Machine-learning estimates, not calculations

tetragonal Hf3Ge2(110) on top of orthorhombic Sr2Sn(100) by ML-r2SCAN+rVV10 (remark: this method failed a lab check: work of separation) → W_sep 1.67 J m⁻²
hexagonal BaAg5(10-10) on top of orthorhombic platinum silicide (011) by ML-r2SCAN+rVV10 → W_sep 2.17 J m⁻²
thallium(0001) deposited on lanthanum gallate (120) by ML-r2SCAN+rVV10 (remark: this method failed a lab check: a work of adhesion's change between two substrates) → W_sep 0.65 J m⁻²
cubic Mo3Ge(100) on top of cubic strontium fluoride (111) by ML-r2SCAN+rVV10 (remark: this method failed a lab check: work of separation) → W_sep 0.71 J m⁻²
Cmcm YSi(111) on I4/mmm Rb2CaH4(001) by ML-r2SCAN+rVV10 (remark: this method failed a lab check: work of separation) → W_sep 0.49 J m⁻²
cubic SrTl(110) on top of polar orthorhombic zirconia(110) by ML-r2SCAN+rVV10 (remark: this method failed a lab check: work of separation) → W_sep 1.35 J m⁻²
Cu3Au-type VIr3(110) on top of rhombohedral NaInSe2(10-14) by ML-r2SCAN+rVV10 (remark: this method failed a lab check: work of separation) → W_sep 2.05 J m⁻²
P-3m1 Zr5Te6(10-10) on P42/mnm TaO2(110) by ML-r2SCAN+rVV10 → W_sep 1.75 J m⁻²
titanium(0001) deposited on lithium oxide (110) by ML-r2SCAN+rVV10 (remark: this method failed a lab check: a work of adhesion's change between two substrates) → W_sep 2.2 J m⁻²
cubic iridium(111) on top of silicon carbide (111)A (F-43m) by ML-r2SCAN+rVV10 (remark: this method failed a lab check: work of separation) → W_sep 5.07 J m⁻²
I41/amd Mo2N(001) on R-3m Bi4Se3(0001) by ML-r2SCAN+rVV10 → W_sep 1.51 J m⁻²
tetragonal diplatinum silicide (112) on top of cubic rubidium hexachloroplatinate (110) by ML-r2SCAN+rVV10 (remark: this method failed a lab check: work of separation) → W_sep 0.55 J m⁻²
tetragonal Ta4N5(100) on top of tetragonal Ba2ZnN2(101) by ML-r2SCAN+rVV10 (remark: this method failed a lab check: work of separation) → W_sep 2.31 J m⁻²
P4/mmm MnPd(110) on P212121 BaSiO3(001) by ML-r2SCAN+rVV10 (remark: this method failed a lab check: work of separation) → W_sep 0.85 J m⁻²
trigonal Ni2In3(0001) on top of rhombohedral Bi2Te2Se(0001) by ML-r2SCAN+rVV10 (remark: this method failed a lab check: work of separation) → W_sep 0.61 J m⁻²
tetragonal V8N(100) on top of rhombohedral Bi4Te3(10-14) by ML-r2SCAN+rVV10 (remark: this method failed a lab check: work of separation) → W_sep 2.81 J m⁻²
Be(0001) on VN(110) (rock salt structure) by ML-r2SCAN+rVV10 (remark: this method has passed no lab check, and failed one on pairs that react) → W_sep 3.07 J m⁻²
orthorhombic titanium monosilicide (210) on top of cubic calcium oxide (100) by ML-r2SCAN+rVV10 (remark: this method failed a lab check: work of separation) → W_sep 0.99 J m⁻²
cubic ZrMo2(110) on top of cubic potassium chloride (110) by ML-r2SCAN+rVV10 (remark: this method failed a lab check: work of separation) → W_sep 0.79 J m⁻²
A15 tungsten(111) on top of face-centered cubic platinum(111) by ML-r2SCAN+rVV10 → W_sep 6.24 J m⁻²
fcc copper(111) on top of Cu3Au-type NbIr3(111) by ML-r2SCAN+rVV10 → W_sep 4.04 J m⁻²
FeB-type zirconium monogermanide (110) on top of tetragonal niobium arsenide (103) by ML-r2SCAN+rVV10 → W_sep 2.17 J m⁻²
orthorhombic Nb3B4(001) on top of orthorhombic BaPdS2(010) by ML-r2SCAN+rVV10 (remark: this method failed a lab check: work of separation) → W_sep 2.15 J m⁻²
tetragonal iron platinum (001) on top of cubic Cu3Au(100) by ML-r2SCAN+rVV10 → W_sep 4.57 J m⁻²